triclinic Mg2Bi2Se2S3 in No. 1 by ML-hybrid DFT (HSE06) => predicted band gap 1.8 eV
orthorhombic LaGaN2 in No. 33 by ML-DD-r2SCANH with spin-orbit coupling => predicted band gap 3.3 eV